Estimates, from a fitted model

Columns: ML-estimated energy gap [eV]; ML-estimated melting temperature [kelvin]; ML-estimated Youngs modulus [GPa]; ML-estimated volume per atom [Å³]
Sc0.7Y0.3N is 1.34 2900 360 12.2
RbCr4InSe8 is 0.87 1400 67 23
LuGaS0.3Te2.7 is 0.93 1200 44.3 30
Sc3BiO6 is 3.46 2000 183 12.7
K3MoO4F is 4.66 1100 36.1 18.2
RbIr0.67W1.33O6 is 1.52 1300 99 14.8
InAl2Sb3 is 1.36 1000 68 30
Cs2NaNdBr6 is 5.16 1000 21.6 37
KZn2BS3Cl2 (R32) is 5.00 860 28.0 25
BaTaO2C0.15N0.85 is 1.76 2100 263 14.1
Pb0.79Sr0.21Se is 0.70 1400 65 29
Cu1.86Ag0.14ZnSnS4 is 1.49 1300 76 20
Li0.8Ag0.2Sb3PbS6 is 1.42 860 38.6 24
Fe0.96In0.04S is 0.76 1400 75 16.4
La0.87Bi1.13S3 is 1.01 1400 67 25
Ba3V2(MnO4)4 is 1.69 1600 105 13.4
Sr3MgSb2O9 is 4.34 2000 177 12.8
Al0.07B0.93As is 1.81 1800 250 14.3
Tl2TeI2Cl4 is 1.88 650 21.3 33
Sn0.95Ge0.05Te2 is 0.35 810 35.1 32
Cs2Ge3(SbS5)2 is 2.52 880 28.9 28
CoBiS2 is 0.47 1200 90 19.4
Ge0.97Sb0.03PbS3 is 2.35 990 40.7 25
KNdO2 is 5.07 2100 115 17.7